ML-r2SCAN+rVV10 with HSE06 band edges predicts that a TlCl(110) (Pm-3m)/Li2Te(111) (Fm-3m) stack has a band offset VBM(TlCl) − VBM(Li2Te) of -1.23 eV.